Estimated by a model fitted to DFT

Task: estimate the ML-predicted r2SCAN+rVV10 result for TaB(010) grown on Nb₂B₃(111).
Answer: interfacial work of separation 4.62 J/m^2

Q: What does ML-predicted r2SCAN+rVV10 give for Pm-3m TmTl(111) on Pnma Ca2Sn(100) (remark: this method failed a lab check: work of separation)?
A: The interfacial work of separation is 1.47 J/m^2.

Task: estimate the ML-predicted r2SCAN+rVV10 result for Cmc21 BaMgF4(010) on I4/mmm Ba2ZnN2(110).
Answer: interfacial work of separation 0.58 J/m^2

Q: What does ML-predicted r2SCAN+rVV10 give for Ho(0001) grown on NdAlO₃(0001) (remark: this method failed a lab check: work of separation)?
A: The interfacial work of separation is 2.24 J/m^2.

Task: estimate the ML-predicted r2SCAN+rVV10 result for SiTe₂(011̄1) grown on Ru(0001).
Answer: interfacial work of separation 2.78 J/m^2

Q: What does ML-predicted r2SCAN+rVV10 give for P6/mmm NbAu2(11-20) on C2/c ZrMo2O8(001) (remark: this method failed a lab check: work of separation)?
A: The interfacial work of separation is 1.56 J/m^2.

Q: What does ML-predicted r2SCAN+rVV10 give for MgAg(110) grown on TiN(100)?
A: The interfacial work of separation is 1.16 J/m^2.

Q: What does ML-predicted r2SCAN+rVV10 give for TbHg(100) grown on Ba₂ZrO₄(001) (remark: this method failed a lab check: work of separation)?
A: The interfacial work of separation is 1.27 J/m^2.

Task: estimate the ML-predicted r2SCAN+rVV10 result for YSi(001) grown on Si(100) (remark: this method failed a lab check: work of separation).
Answer: interfacial work of separation 1.96 J/m^2

Task: estimate the ML-predicted r2SCAN+rVV10 result for Ir(110) grown on SnS(100) (remark: this method failed a lab check: work of separation).
Answer: interfacial work of separation 2.47 J/m^2

Task: estimate the ML-predicted r2SCAN+rVV10 result for Fm-3m NaBr(100) on R-3m AgInO2(01-12).
Answer: interfacial work of separation 0.5 J/m^2

Q: What does ML-predicted r2SCAN+rVV10 give for cubic La(100) grown on TiSi₂(010) (Cmcm)?
A: The interfacial work of separation is 2.79 J/m^2.